Pb4(CO3)Cl6·H2O [P21/m]
functional: ML-r2SCAN+rVV10
remark: without LO-TO splitting
maximum zone-center phonon frequency (no LO-TO splitting): 3590 cm⁻¹

antifluorite Na2Te(111)/α-AlAsO4(0001) interface
functional: ML-r2SCAN+rVV10
remark: this method failed a lab check
separation work: 1.11 J/m2

Ca2SiO4 [Pnma, No. 62]
functional: ML-r2SCANh
remark: without LO-TO splitting
maximum zone-center phonon frequency (no LO-TO splitting): 955 cm⁻¹

ZnInGaSe3Te [P1]
functional: ML-r2SCAN and r2SCAN+rVV10
static dielectric constant κ: 10.4

TaC contact to 6H-SiC(000-1)
functional: ML-r2SCAN with HSE06 band edges
remark: this method failed a lab check
n-type barrier height: 0.08 eV

monolayer SnSe on NiSi2(110)
functional: ML-r2SCAN+rVV10
unrelaxed work of adhesion: 0.68 J/m2

(2 1 0) LaHf14Zr3N15 surface [P4_2, No. 77]
functional: ML-RPBE
RPBE ΔE_ads(*N): -2.09 eV

Zr8C2N3 [C2/m]
functional: ML-r²SCAN
room-temperature resistivity: 61 μΩ cm